Rough figures, taken from calculations and perturbed at random

| Compound | Symmetry | System | Method | Remark | Result |
|---|---|---|---|---|---|
| monoclinic gallium oxide | - | Mg_Ga–Ga_i complex | approximate HSE06 | - | binding energy of the complex for Mg_Ga[-1] + Ga_i[+3] → (Mg_Ga-Ga_i)[+2] (energy cost of separating the pair) 1.88 eV |
| low quartz (silica) | - | Zr_Si–Li_i complex | approximate HSE06 | - | binding energy of the complex for neutral defects (energy cost of separating the pair) 1.9 eV |
| wurtzite aluminum nitride | - | Zr_Al–V_N complex | approximate HSE06 | - | binding energy of the complex for Zr_Al[0] + V_N[0] → (Zr_Al-V_N)[0] (energy cost of separating the pair) 2.68 eV |
| IGZO (InGaZnO4) | P2/m | Mg_Zn–Sn_Ga complex, ordered alloy phase | approximate HSE06 | - | binding energy of the complex for neutral defects (energy cost of separating the pair) 0.04 eV |
| HfZrO4 | Pc | F on O's site next to a vacancy of O, an ordered alloy | approximate HSE06 | - | binding energy of the complex for F_O[+1] + V_O[-1] → (F_O-V_O)[0] (energy cost of separating the pair) 0.09 eV |
| wurtzite zinc oxide | P6_3mc | Ag_Zn–Si_Zn complex | approximate HSE06 | - | binding energy of the complex for Fermi level in the middle of the gap (energy cost of separating the pair) 1.66 eV |
| θ-Al2O3 | C2/m | F on O's site next to Ga on Al's site | approximate HSE06 | - | binding energy of the complex for F_O[+1] + Ga_Al[0] → (F_O-Ga_Al)[+1] (energy cost of separating the pair) 0.12 eV |
| C | Fd-3m | O on C's site next to S on C's site | approximate HSE06 | - | binding energy of the complex for Fermi level at the valence band maximum (energy cost of separating the pair) 0.65 eV |
| 4H-silicon carbide | - | As_Si–H_i complex | approximate HSE06 | - | binding energy of the complex for neutral defects (energy cost of separating the pair) 2.1 eV |
| zinc-blende indium phosphide | F-43m | Se_P–Sn_In complex | approximate HSE06 | - | binding energy of the complex for Se_P[+1] + Sn_In[+1] + e⁻ → (Se_P-Sn_In)[+1] (energy cost of separating the pair) 0.09 eV |
| monoclinic hafnium oxide | P2_1/c | Al_Hf–Si_Hf complex | approximate HSE06 | - | binding energy of the complex for neutral defects (energy cost of separating the pair) 1.25 eV |
| diamond cubic silicon | Fd-3m | Ga_Si–C_i complex | approximate HSE06 | the host may rearrange around Ga_Si–C_i(+1) | binding energy of the complex for Ga_Si[-1] + C_i[+1] + h⁺ → (Ga_Si-C_i)[+1] (energy cost of separating the pair) 1.09 eV |
| monoclinic zirconia | P2_1/c | Ca_Zr–Hf_Zr complex | approximate HSE06 | - | binding energy of the complex for Ca_Zr[-2] + Hf_Zr[0] → (Ca_Zr-Hf_Zr)[-2] (energy cost of separating the pair) 0.19 eV |
| sphalerite zinc selenide | - | In_Zn–V_Zn complex | approximate HSE06 | - | binding energy of the complex for In_Zn[+1] + V_Zn[-2] → (In_Zn-V_Zn)[-1] (energy cost of separating the pair) 0.53 eV |
| rhombohedral perovskite lanthanum aluminate | - | Sr_La–H_i complex | approximate HSE06 | - | binding energy of the complex for Sr_La[0] + H_i[+1] → (Sr_La-H_i)[+1] (energy cost of separating the pair) 0.15 eV |
| alpha-gallium nitride | - | Ge_Ga–Sc_Ga complex | approximate HSE06 | - | binding energy of the complex for Fermi level at the valence band maximum (energy cost of separating the pair) 0.03 eV |